These calculated values have been blurred a little, so none is exact.

The approximate r2SCAN (VASP, on a learned potential's structure, coarse mesh) segregation energy per defect for a Σ11(113) grain boundary in rhodium with phosphorus replacing the host atom at the most spacious site is about -0.7 eV.
Method: approximate LDA (VASP, on a learned potential's structure, mesh ang: 45); property: segregation energy per defect; structure: a Σ19(116) grain boundary in Mo, second form, with its roomy atom taken out and its tight atom taken out; value: -2.6 eV.
In the approximate HSE06 (Ansatz, on a learned potential's structure, mesh ang: 32) description of the Cu Σ5(100) twist boundary with V_Cu at the loose site, the segregation energy per defect is -0.89 eV.
When a (10-15) grain boundary in Ru with O in hole 1 is treated with approximate LDA (Quantum ESPRESSO, on a learned potential's structure), the segregation energy per defect is -2.34 eV.
Modelling a Σ3(111) grain boundary in Mo with S at interstitial site 1 with approximate HSE06 (Ansatz, on a learned potential's structure, mesh ang: 24), one finds that the segregation energy per defect is about -2.15 eV.
The approximate r2SCAN (Ansatz, on a learned potential's structure, grain ang: 14, mesh ang: 32, relaxed ang: 10) segregation energy per defect for a (112̄4) grain boundary in ruthenium with carbon occupying interstitial position 2 is -1.07 eV.
For W Σ3(112) with substitutional P at the compressed GB site, the segregation energy per defect at the approximate r²SCAN level of theory is -1.14 eV.
Going by approximate HSE06 (Ansatz, on a learned potential's structure, mesh ang: 24), the segregation energy per defect for W Σ3(112) with substitutional P at the expanded GB site should be about -0.79 eV.
The segregation energy per defect for a Σ27(115) grain boundary in Co with substitutional B at the tight site, according to approximate LDA (VASP), is -2.1 eV.
Applied to a Σ27(115) grain boundary in Co with substitutional P at the tight site, approximate r2SCAN (VASP, cutoff ev: 450, mesh ang: 32) gives the segregation energy per defect as about -0.32 eV.
In the case of the C-doped Cu Σ17(530) grain boundary (interstitial site 2 + open substitutional site), the segregation energy per defect from approximate r²SCAN is about -0.92 eV.
Note on a Σ7 (123) boundary in iridium with silicon occupying interstitial position 1: segregation energy per defect with approximate r2SCAN (VASP, on a learned potential's structure, mesh ang: 32) is about -1.8 eV.
The approximate r2SCAN (Ansatz, relaxing) functional places the segregation energy per defect for a Σ3(112) grain boundary in copper with carbon segregated to interstitial site 1, in a 2-fold cell at about -1.1 eV.
